Output of a DFT surrogate for known or invented materials (not first-principles results).

La4Ce2Al2InGe6 (space group P3m1), (10-10) facet by ML-PBEsol -> work function 3.06 eV
SrIn2Bi2 (space group P63/mmc) by ML-r2SCAN+rVV10 -> shear modulus 20.4 GPa
CuZn(110) coating on CaSnO3(001) by ML-r2SCAN+rVV10 (remark: this method failed a lab check) -> work of separation 1.43 J/m²
Bi (space group R-3m), dilute Mn solute by ML-r2SCAN+rVV10 -> heat of solution from its element 1.04 eV